{"compound": "rhombohedral Rb2TlGa3F12", "space_group": "R-3m", "method": "ML-HSE", "estimated least direct gap [eV]": 6.25}
{"compound": "Sn2Pt2Ir5", "space_group": "C2/m", "method": "ML-r²SCAN", "resistivity times mean free path along worst axis [×10⁻¹⁶ Ω m²]": 25.6}
{"compound": "hexagonal LiY3GeS7", "space_group": "P6_3", "system": "at T = 300 K", "method": "ML-r²SCAN", "lattice thermal diffusivity [mm²/s]": 1.07}
{"compound": "orthorhombic Nd2Zn2O5", "space_group": "Pnma", "method": "ML-r²SCAN", "birefringence": 0.035}
{"compound": "hexagonal La2CoGe3", "space_group": "P6/mmm", "method": "ML-r²SCAN", "cohesive energy [eV/atom]": 4.81}
{"compound": "monoclinic GaSeF", "space_group": "P2/m", "system": "at T = 300 K", "method": "ML-r²SCAN", "lattice thermal conductivity (c) [W/(m K)]": 2.57}
{"compound": "trigonal V2MoPb2S7", "space_group": "P3m1", "method": "ML-r²SCAN+rVV10", "log moment slope with log volume": 1.73}
{"compound": "orthorhombic Nb2Ni3B2", "space_group": "Cmmm", "method": "ML-r²SCAN", "magnetisation [T]": 0.051}
{"compound": "BiPO4", "space_group": "Pbcn", "system": "(001) surface", "method": "ML-r²SCAN", "tensile surface stress averaged over directions [N/m]": 0.69}
{"compound": "In0.1875Al0.8125As0.0625P0.9375/ZnSe on GaAs(001)", "method": "ML-HSE06 + spin-orbit coupling", "estimated second layer's gap [eV]": 2.31}
{"compound": "hexagonal Sc2Hf3O3", "space_group": "P6_3/mmc", "method": "ML-r²SCAN", "elastic constant (C11) [GPa]": 313}
{"compound": "ZrNiAs2", "space_group": "I4mm", "method": "ML-r²SCAN", "resistivity times mean free path along best axis [×10⁻¹⁶ Ω m²]": 14.0}
{"compound": "trigonal HfY3Bi2P2", "space_group": "P3m1", "method": "ML-r²SCAN", "hydrostatic bulk modulus [GPa]": 81}
{"compound": "tetragonal Ag5La4Si4O16F", "space_group": "I-4", "method": "ML-r²SCAN", "highest polar longitudinal frequency [cm-1]": 1000}
{"compound": "tetragonal Sc2ZrSi2", "space_group": "P4/mbm", "method": "ML-r²SCAN", "elastic constant (C44) [GPa]": 89.9}
{"compound": "Sc3IrNi2", "space_group": "P4/mmm", "method": "ML-r²SCAN", "Young's modulus [GPa]": 152}